Mg0.49Si0.26Ti0.25O1.51 glass by ML-HSE06 (remark: a learned potential made the glass) → predicted gap with tail states 4.5 eV
trigonal AlLaTeO6 (P-31c, #163) by ML-r²SCAN → electronic permittivity 3.5
GaAs/In0.875Al0.125As0.3125P0.6875 heterojunction, coherently strained to (110)-oriented Ge by ML-HSE06+SOC (remark: this method failed a lab check) → hole barrier from the first layer into the second 0.1 eV
monoclinic Ti2TaNaO6 (C2/c, #15) by ML-r2SCAN+U and HSE06 → electronic permittivity 4.4
I4/mmm MoSi2(101) on Pm-3m SrZrO3(110) by ML-r2SCAN+rVV10 (remark: this method failed a lab check) → work of separation 1.6 J/m²
tetragonal HgLiAgGeTe4 (I-4, #82) by ML-r²SCAN → bulk modulus 35 GPa
Ta3Nb4V (P4/mmm) by ML-r²SCAN → plasma frequency 5.7 eV
monoclinic K5H3Cl2 (C2/m, #12) by ML-r2SCAN+rVV10 → hole mass 8 m_e
In3Mg on amorphous HfO2 by ML-r²SCAN (remark: a learned potential made the glass) → unrelaxed work of separation 1.3 J/m²
orthorhombic Mg15SrSe8S8 (Fmm2, #42) by ML-r2SCANh (remark: without LO-TO splitting) → highest zone-center phonon 385 cm⁻¹
Td-MoTe2 contact to 1L ZrSe2 by ML-r2SCAN+rVV10 → unrelaxed work of separation 0.3 J/m²
cubic NbLaBa2O6 (Fm-3m, #225) by ML-HSE06 → electronic permittivity 4.2
Zn4GeTe2Se3 (P-43m) by ML-HSEsol → predicted band gap 1.2 eV
ZnAlON (R32) by ML-HSE06 → predicted band gap 3.3 eV
orthorhombic WZn2O5 (Cmcm, #63), (023)-oriented surface by an ML model of the study of adsorption in HSE06+D4 (starting from r2SCAN's structures) → adsorption energy of OH by HSE06+D4 1.8 eV
Ca on BeTe(001) by ML-r²SCAN → interface energy -2.7 J/m²
trigonal NbBaAsO6 (P312, #149), (11-24)-oriented surface, from the bulk band edges by ML-HSE06 → ionization energy 8.0 eV
monoclinic MnSO3·3H2O by ML-r2SCAN+U → predicted band gap 4.6 eV
triclinic Sc2LaSbO7 (P-1, #2), Cl_O by ML-r2SCAN with HSE06 band edges (remark: further charges may be stable) → transition level above valence band (+1/0) 4.2 eV
monoclinic Sn4CoS6 (P2, #3), N_S by ML-r2SCAN+rVV10 with HSE06 band edges (remark: further charges may be stable) → transition level above valence band (0/-1) 0.1 eV
monoclinic RaNpP2O8 (C2/c, #15) by ML-HSE06 → predicted band gap 3.7 eV
monoclinic Cu3KTe2 (C2/m, #12), H_i by ML-HSE06 (remark: further charges may be stable) → transition level above valence band (0/-1) 0.3 eV
Sr4NdBiBF19 (Cmmm) by ML-r²SCAN → formation energy -3.5 eV per atom
PbHfO3/Sr0.5Pb0.5HfO3 on KNbO3(001) by an ML model of a dielectric-dependent hybrid+SOC (remark: this method failed a lab check) → electron barrier from the first layer into the second 0.9 eV